formula, space group, system, theory, remark, result
a-(GeO2)0.59(MgO)0.41, -, -, ML-r2SCAN+rVV10, a learned potential made the glass, energy of formation -2.17 eV per atom
Li4MnNa2Np2S8, #2, -, ML-DFT-r2SCAN, -, ion-clamped dielectric constant 5.56
gallium molybdenum tantalum oxide (GaMoTaO6), #102, -, ML-r2SCAN and HSE06, -, static relative permittivity 36.1
Fe3Cu2Ir3, R-3m, (11-20) surface, ML-DFT-r2SCAN, -, surface energy γ 2.29 J m-2
VPt3/GaP(110) interface, -, -, ML-DFT-r2SCAN, -, energy per unit interface area 0.52 J m-2
AlO7P2Rb, #2, -, ML-DFT-r2SCAN, -, bulk elastic modulus 61 GPa
a-(TiO2)0.409(HfO2)0.344(ZrO2)0.172(Al2O3)0.075, -, -, ML-r2SCAN+rVV10, a learned potential made the glass, modulus of elasticity in tension 138 GPa
Al2SrPd, Immm, (013) surface, ML-DFT-r2SCAN, -, surface energy γ 0.93 J m-2
HgWV2, P-6m2, -, ML-DFT-r2SCAN, -, heat of formation 0.11 eV per atom
intermetallic Ag6Hg3In2, #147, -, ML-DFT-r2SCAN, -, Drude plasma energy ħΩ_p 6.12 eV
Rb2Ca3SnP4, Cm, (010) surface, ML-r2SCAN+rVV10, -, surface energy γ 0.66 J m-2
monoclinic ZnAs2(100)/tetragonal GeO2(100), -, -, ML-r2SCAN+rVV10, this method failed a lab check, work of separation 0.49 J m-2
Y(0001) on GaN(11−20) (wurtzite structure), -, -, ML-r2SCAN+rVV10 with HSE06 band edges, -, Schottky barrier to the conduction band 0.99 eV
orthorhombic BaPd(010)/orthorhombic La2TiO5(001) stack, -, -, ML-r2SCAN+rVV10 with HSE06 band edges, this method failed a lab check, Schottky barrier to the conduction band 0.73 eV
trigonal GeO2(10-11)/body-centered cubic W(110), -, -, ML-r2SCAN+rVV10, this method failed a lab check, work of separation 2.87 J m-2
AsCs2LiS4, #70, -, ML-r2SCAN+rVV10, -, heat of formation -1.07 eV per atom